A fitted model's guesses for materials that may not exist

crystal & space group & functional & remark & result \\
\hline
BiSc0.5Al0.5O3/KTaO3 (substrate: SrTiO3(001)) & - & an ML model of a dielectric-dependent hybrid+SOC & this method failed a lab check & electron barrier from the first layer into the second -0.29 eV \\
ZrHf2B28 & P1 & ML-DFT (r2SCAN) & - & predicted band gap 0.00 eV \\
P6/mmm La10Si8O3(10-10) on I4/mcm W2B(101) & - & ML-r2SCAN+rVV10 & this method failed a lab check & work of separation 3.40 J/m² \\
BaYCuS3 & Cmcm & ML-r2SCANh & - & predicted band gap 2.09 eV \\
amorphous Ga20As13Se67 & - & ML-r2SCAN with HSE06's shift & a learned potential made the glass; this method failed a lab check & predicted Tauc gap 1.47 eV \\
P63/mmc InSe(0001) on P-3m1 Sm2O2S(01-11) & - & ML-r2SCAN+rVV10 with HSE06 band edges & 4f levels left out & valence offset (film less substrate) 0.14 eV \\
Ba4CaMn2MoO12 & R3m & ML-r2SCAN+U and HSE06 & - & static dielectric constant 24.4 \\
Pd3BeAl2 & Cmmm & ML-DFT (r2SCAN) & - & formation energy -0.76 eV/atom \\
KAcS2 & R-3m & ML-r2SCAN+rVV10 & - & mean electron effective mass 0.61 m_e \\
NaLuFeS3 & Cmcm & ML-r2SCAN+rVV10 & - & mean electron effective mass 3.6 m_e \\
Mg3Ta5Ge3Bi3O26 & R3m & ML-hybrid DFT (HSE06) & - & predicted band gap 4.45 eV \\
antifluorite-type Li2O(111) covered by Fe(110) & - & ML-r2SCAN+rVV10 with HSE06 band edges & - & electron barrier 4.55 eV \\